Formula & Space group & System & Method & Result \\
\hline
Al$_4$ZnIr & No. 141 & - & ML-r2SCAN meta-GGA & interband imaginary permittivity ε″ at 0.75 eV 46.8 \\
H$_2$U$_3$V$_2$O$_{15}$ & No. 141 & - & ML-r2SCAN shifted to the HSE06 gap & 589 nm birefringence 0.079 \\
Pb$_3$GeO$_4$ & No. 217 & - & ML-r2SCANh & density 8.28 g/cc \\
KBC3F5 & P21/c & at 300 K & ML-r2SCAN meta-GGA & anharmonic linewidth/frequency (heat-capacity-weighted, %) 6.60 \\
Ag$_7$YLaSbTe$_8$ & No. 216 & for T = 300 K & ML-r2SCAN meta-GGA & volumetric specific heat at constant volume 1.32 MJ/(m³ K) \\
Ga$_2$Au$_9$Zr & No. 123 & - & ML-r2SCAN meta-GGA & spectral width of the indefinite-permittivity range 0.000 eV \\
Ga$_4$In$_2$S$_9$ & No. 174 & - & ML-r2SCANh & predicted smallest direct band-gap energy E$_g$,dir 2.71 eV \\
Ru$_4$Pd$_{12}$Ir$_4$V$_{15}$Ti$_5$ & No. 166 & - & ML-r2SCAN meta-GGA & plasma frequency along the direction where it is highest 2.62 eV \\